Properties predicted by machine learning for real and hypothetical materials (not first-principles results):

ML-r2SCAN meta-GGA predicts that the a-SiO2–crystalline Re3Ni interface (remark: a learned potential made the glass; this method failed a lab check) has an effective work function of 4.58 eV.
ML-r2SCAN meta-GGA predicts that PbBe on amorphous ZrO2 (remark: a learned potential made the glass; this method failed a lab check) has an effective work function of 3.76 eV.
ML-r2SCAN meta-GGA gives the a-HfO2–Zr3Ag interface (remark: a learned potential made the glass; this method failed a lab check) an effective work function of 3.52 eV.
ML-r2SCAN meta-GGA predicts that the a-HfSiO4–CaSr interface, with 2 O/nm² at the interface (remark: a learned potential made the glass; this method failed a lab check) has an effective work function of 3.67 eV.
ML-r2SCAN meta-GGA gives the a-HfO2–largely disordered HfBe interface (remark: a learned potential made the glass; this method failed a lab check) an effective work function of 3.56 eV.
ML-r2SCAN meta-GGA gives the a-ZrO2–Hf3W interface, with 2 O/nm² at the interface (remark: a learned potential made the glass; this method failed a lab check) an effective work function of 3.63 eV.
ML-r2SCAN meta-GGA gives the a-HfO2–IrCr interface (remark: a learned potential made the glass; this method failed a lab check) an effective work function of 4.35 eV.
ML-r2SCAN meta-GGA gives the a-ZrO2–crystalline NbAlN2 interface (remark: a learned potential made the glass; this method failed a lab check) an effective work function of 3.84 eV.
ML-r2SCAN meta-GGA gives Sc3Pt on amorphous HfO2 (remark: a learned potential made the glass; this method failed a lab check) an effective work function of 3.34 eV.
ML-r2SCAN meta-GGA gives the a-SiO2–Ag3Zn interface (remark: a learned potential made the glass; this method failed a lab check) an effective work function of 3.94 eV.
ML-r2SCAN meta-GGA predicts that the a-SiO2–Lu3Mg interface (remark: a learned potential made the glass; this method failed a lab check) has an effective work function of 3.32 eV.
ML-r2SCAN meta-GGA gives the a-Al2O3–W3In interface (remark: a learned potential made the glass; this method failed a lab check) an effective work function of 4.17 eV.
ML-r2SCAN meta-GGA predicts that the a-Al2O3–crystalline Zr3Nb interface (remark: a learned potential made the glass; this method failed a lab check) has an effective work function of 3.67 eV.
ML-r2SCAN meta-GGA gives the a-Al2O3–BiRu interface (remark: a learned potential made the glass; this method failed a lab check) an effective work function of 4.23 eV.
ML-r2SCAN meta-GGA predicts that the a-Al2O3–GaPt interface, with 7 O/nm² at the interface (remark: a learned potential made the glass; this method failed a lab check) has an effective work function of 5.51 eV.
ML-r2SCAN meta-GGA gives the a-Al2O3–crystalline HfAlN2 interface (remark: a learned potential made the glass; this method failed a lab check) an effective work function of 3.43 eV.